# Surrogate-model predictions for materials that may not exist

When Fd-3m NdMg2(110) on I4/mmm Bi2O2Se(103) is calculated with ML-r2SCAN+rVV10 with HSE06 band edges (remark: this method failed a lab check; 4f levels left out), the barrier height Φ_Bn is -0.56 eV.